Formula & Symmetry & Functional & ωp [eV] \\
\hline
Cu8BaAs4 & P4mm, tetragonal & ML-r²SCAN & 3.72 \\
BiAuAs2 & C2/m, monoclinic & ML-r²SCAN & 6.47 \\
EuAl3YbO7 & Cmm2, orthorhombic & ML-r²SCAN & 0.40 \\
Li2B3C3 & P63/mcm, hexagonal & ML-r²SCAN & 3.77 \\